The following values are all machine-learning estimates of the named functional's results, rather than calculations or measurements. Some random noise has been added.

Question: For the (V_O–Pd_i) defect complex in ordered Hf0.5Zr0.5O2 (Pc, monoclinic, ordered arrangement of the alloy atoms), what is the Eb for neutral pair from neutral constituents (positive means attraction) in estimated HSE06? Answer: about 3.3 eV.
For In on Al's site next to Si on O's site in rhombohedral LaAlO3 (R-3c), estimated HSE06 gives the E_b for neutral pair from neutral constituents (energy cost of separating the pair) as -0.2 eV.
For the association energy (neutral defects, energy cost of separating the pair) for the hafnium-silicon pair (Hf$_{i}$–Si$_{S}$) in zinc blende ZnS, the estimated HSE06 value is about 5.15 eV.
In the estimated HSE06 description of Sc on Al's site next to Ta on Al's site in zinc-blende AlAs (F-43m), the E_bind (positive = bound) for neutral defects is 0.5 eV.
